Surrogate-model predictions

## ZrC(100)/YbHg(100) stack
ML-estimated r²SCAN+rVV10 results
W_sep: 2 J/m^2

## Cu2SnTe3(010)/Cu2ZnSiTe4(103) stack
ML-estimated r²SCAN+rVV10 results
remark: this method failed a lab check: work of separation
W_sep: 0.3 J/m^2